README: all listed values are machine-learned estimates of what the stated method would give and should not be cited as calculations or measurements. Some random noise has been added.

For reference, the ML-predicted HSE06 neutral binding energy (referenced to the two isolated neutral defects, positive if pairing is favoured) for an interstitial Ti atom in the first coordination shell of Pt substituting for Zr in HfZrO4 is about 7.1 eV.
Applied to the nearest-neighbour configuration of one B atom in an interstitial position and the Zr-on-La substitution in LaAlO3, ML-predicted HSE06 gives the pair binding energy (energy of the isolated neutral defects minus that of the neutral pair) as about 2.3 eV.
We report the ML-predicted HSE06 pairing energy (isolated neutral defects minus neutral pair, positive if bound) for substitutional Be on the Hf site adjacent to Br at a site normally held by O in Hf0.5Zr0.5O2 in hafnia's polar orthorhombic form, with Hf and Zr in alternate (001) planes as 6.33 eV.
For substitutional As on the O site as a nearest neighbour of interstitial Ti in SnO (P4/nmm), ML-predicted HSE06 gives the neutral complex binding energy as 0.8 eV.
What does ML-predicted HSE06 give for the binding energy (separated minus paired, all defects neutral) of one Au atom in an interstitial position and an interstitial Cr atom side by side in wurtzite BeO? 3.01 eV.
The ML-predicted HSE06 functional places the defect-defect binding energy for a pair of adjacent defects in diamond comprising the Mn interstitial and the Ti interstitial (remark: all defects neutral) at about 5.1 eV.
With exchange and correlation described by ML-predicted HSE06, the binding energy (cost of moving the two defects far apart, all species neutral) for a single Se atom replacing Te directly beside the P_Cd substitutional defect in zinc-blende CdTe is 0.40 eV.
In the case of a single C adatom and the Mo monovacancy in adjacent positions in the monolayer MoSe2 lattice, the pair stabilization energy (energy saved by combining two neutral defects into a neutral complex) from ML-predicted HSE06 is 2.3 eV.
Checked the ML-predicted HSE06 association energy (energy released on pairing, with all species neutral) for the W_i defect adjacent to a single C atom replacing N in wurtzite GaN and got 4.2 eV.
Applied to SnO (P4/nmm) containing one S atom in an interstitial position and the H interstitial as nearest neighbours, ML-predicted HSE06 gives the pair stabilization energy (energy saved by combining two neutral defects into a neutral complex) as 0.5 eV.
The ML-predicted HSE06 pair binding energy (neutral charge states, negative if unbound) for a pair of adjacent defects in SiC (P63mc) comprising an extra Ti atom between lattice sites and the H_i defect is 1.96 eV.
Q: What is the ML-predicted HSE06 association energy (energy released on pairing, with all species neutral) for the nearest-neighbour configuration of one H atom in place of a host P atom and the O interstitial in GaP (F-43m)? A: 2.5 eV.
Our ML-predicted HSE06 estimate of the neutral-state binding energy for the V_Mo defect in monolayer MoSe2 after capturing an adsorbed Au atom is 3.2 eV.
With the ML-predicted HSE06 functional, the pair binding energy (energy of the isolated neutral defects minus that of the neutral pair) for Ag at an interstitial site trapped at an empty O lattice site in hafnon, HfSiO4 works out to about 3.7 eV.
What does ML-predicted HSE06 give for the neutral-state binding energy of a single O interstitial immediately neighbouring Ag at an interstitial site in BeO? 4.4 eV.
